These calculated values have been blurred a little, so none is exact

With approximate HSE06, we obtain for C in place of one O atom next to Mg replacing a Hf atom in polar orthorhombic HfO2 (remark: the host may rearrange around C_O(+4)) a reaction energy gain for C_O(+4) + Mg_Hf(-2) → C_O–Mg_Hf(+2) of 3.25 eV.